Mn2V2CrGaO8 in #202 by ML-r2SCAN+U and HSE06 => static dielectric constant κ 12.6
Rb2SnSb2 in #72 by ML-r2SCAN and r2SCAN+rVV10 => static dielectric constant κ 10.0
Sb2Al3As5 in #5 by ML-r2SCANh => static dielectric constant κ 12.8
TmAgS2 in #2 by ML-r2SCAN => static dielectric constant κ 16.5
CuMg2F6 in #136 by ML-r2SCAN and HSE06 => static dielectric constant κ 5.43
Pb2NiO2Cl2 in #12 by ML-r2SCAN and r2SCAN+rVV10 => static dielectric constant κ 20.7
Gd2C2O7 in #2 by ML-r2SCAN and HSE06 => static dielectric constant κ 12.1
CsTaWN4 in #147 by ML-r2SCAN => static dielectric constant κ 10.5
AgInSiTe4 in #82 by ML-r2SCAN and r2SCAN+rVV10 => static dielectric constant κ 11.8
Cd2Zn2SSe3 in C2 by ML-r2SCANh => static dielectric constant κ 9.2
SrCdP4O12 in #15 by ML-r2SCAN+U and HSE06 => static dielectric constant κ 6.26
nickel(II) hexafluoroantimonate in #2 by ML-r2SCAN+rVV10 and HSE06 => static dielectric constant κ 4.41
PdP2O6 in #162 by ML-PBEsol+U => static dielectric constant κ 9.7
lithium disilicate in #14 by ML-r2SCAN+U and HSE06 => static dielectric constant κ 5.24
Zn2ScRh3O8 in #166 by ML-r2SCAN+U and HSE06 => static dielectric constant κ 10.6
AlSiAg2HgTe2S6 in #1 by ML-r2SCAN => static dielectric constant κ 13.9
Cu2FeAlO5 in Pna21 by ML-r2SCAN+U and HSE06 => static dielectric constant κ 12.0
Ba3Y4S9 in #146 by ML-HSE06 => static dielectric constant κ 18.8
Ho2Te5O13 in #2 by ML-r2SCAN and r2SCAN+rVV10 => static dielectric constant κ 19.0
Rb2PuO2Br4 in #12 by ML-r2SCAN, with HSE06's ε∞ => static dielectric constant κ 6.13
Eu4As2O9 in #202 by ML-r2SCANh => static dielectric constant κ 12.6
HfSn15O32 in R3 by ML-r2SCAN => static dielectric constant κ 12.7
BaAgSF in #129 by ML-r2SCAN => static dielectric constant κ 15.9
MgAlSiAs3 in #20 by ML-HSEsol => static dielectric constant κ 10.4
SrGd4O7 in #15 by ML-r2SCANh => static dielectric constant κ 14.8
Mg6Ta2NbB3O18 in #62 by ML-HSE06 => static dielectric constant κ 12.2
CsDyCdTe3 in #63 by ML-r2SCAN => static dielectric constant κ 12.1
CaFe2PbS2 in P2/m by ML-r2SCAN => static dielectric constant κ 27.3
Mg3BiAs2P in #62 by ML-r2SCAN and r2SCAN+rVV10 => static dielectric constant κ 24.4
Cu2MgSiS4 in #121 by ML-r2SCAN => static dielectric constant κ 8.1
ScGa2F9 in #164 by ML-r2SCAN => static dielectric constant κ 6.31
CaAcLaZrO6 in #1 by ML-r2SCAN => static dielectric constant κ 31.6